Neural-network predictions for possibly hypothetical materials:

When Ba3Pt7Au8 (#189) is calculated with ML-DFT (r2SCAN), the Poisson ratio is 0.350.